Surrogate-model predictions

Formula, Symmetry, Case, Method, "Eb (Li_{Hf}⁻³ + Sr_{Hf}⁻² ⇌ (Li_{Hf}–Sr_{Hf})⁻⁵, isolated defects minus complex) [eV]"
monoclinic HfO2, "P21/c, No. 14", Sr-Li pair (Sr_{Hf}–Li_{Hf}), ML-estimated HSE06 hybrid DFT, -0.89